Surrogate-model predictions

Formula & Theory & Remark & Ideal work of separation [J m⁻²] \\
\hline
cubic Cu(110)/rhombohedral BaTiF$_6$(11$\bar{2}$0) interface & surrogate r²SCAN+rVV10 & this method failed a lab check: work of separation & 0.44 \\
tetragonal CrO$_2$(101)/cubic LaMg$_3$(110) interface & surrogate r²SCAN+rVV10 & - & 3.79 \\
tetragonal Ta$_2$Ni(211)/hexagonal Zr$_2$InN(10$\bar{1}$0) interface & surrogate r²SCAN+rVV10 & - & 2.68 \\
P63/mmc Co(10-10) on F-43m VFeSb(110) & surrogate r²SCAN+rVV10 & this method failed a lab check: work of separation & 3.43 \\
film of Au(001) on layered boron nitride-type BN(0001) & surrogate r²SCAN+rVV10 & this method failed its lab check & 0.48 \\
hexagonal Pm(0001)/cubic K$_2$Se(111) interface & surrogate r²SCAN+rVV10 & this method failed a lab check: work of separation & 0.45 \\
P63/mmc Zr(10-11) on Fm-3m ThP(100) & surrogate r²SCAN+rVV10 & - & 2.44 \\
cubic Pd(111)/cubic Ag(100) interface & surrogate r²SCAN+rVV10 & - & 2.93 \\
P63/m Nb3Se4(11-20) on R-3m RbDyO2(0001) & surrogate r²SCAN+rVV10 & this method failed a lab check: work of separation & 0.52 \\
hexagonal Nb$_3$S$_4$(10$\bar{1}$0)/cubic Mo$_3$Ga(110) interface & surrogate r²SCAN+rVV10 & - & 2.66 \\
cubic Mo$_3$Ga(100)/TiSi$_2$(001) [Cmcm] interface & surrogate r²SCAN+rVV10 & - & 3.64 \\
cubic Bi$_2$Ru$_2$O$_7$(111)/rhombohedral Sb$_2$Te$_2$Se(0001) interface & surrogate r²SCAN+rVV10 & this method failed a lab check: work of separation & 0.52 \\